Machine-learning estimates, not calculations

α-quartz SiO2 (P3221), Hf on Si's site next to Sr on Si's site by ML-HSE06 hybrid DFT (remark: shallow levels aren't counted) → (0/+1) defect level above the top of the valence band 0.97 eV
cubic diindium trioxide, complex formed by arsenic incorporated on the indium sublattice and a vacant indium site by surrogate HSE06 hybrid DFT (remark: shallow levels aren't counted) → (-1/+1) defect level above the top of the valence band 1.55 eV
α-aluminum(III) oxide, complex formed by scandium incorporated on the aluminum sublattice and an interstitial nitrogen atom by ML-predicted HSE06 hybrid DFT → binding energy for (Sc_Al-N_i)^{-1} formed from Sc_Al^{0} + N_i^{-1} (energy released on pairing) 0.54 eV
molybdenite (moly disulfide) (P63/mmc), complex formed by manganese incorporated on the molybdenum sublattice and silicon incorporated on the sulfur sublattice by ML-estimated HSE06 hybrid DFT → binding energy for (Mn_Mo-Si_S)^{+1} formed from Mn_Mo^{+1} + Si_S^{0} (energy released on pairing) 0.57 eV
C (Fd-3m), P on C's site next to Pt on C's site by ML-estimated HSE06 hybrid DFT → binding energy for Fermi level at the conduction band minimum (energy released on pairing) 2.47 eV
zinc-blende aluminium arsenide (F-43m), sulfur hopping between interstitial positions, q = -2 by ML-predicted HSE06 hybrid DFT → migration barrier 1.37 eV
wurtzite aluminium nitride, complex formed by tantalum incorporated on the aluminum sublattice and a vacant nitrogen site by ML-HSE06 hybrid DFT → binding energy for (Ta_Al-Va_N)^{-1} formed from Ta_Al^{0} + Va_N^{-1} (energy released on pairing) 3.55 eV
α-SnO (P4/nmm), Fe on Sn's site next to interstitial H by ML-predicted HSE06 hybrid DFT → binding energy for Fermi level at the conduction band minimum (energy released on pairing) 0.31 eV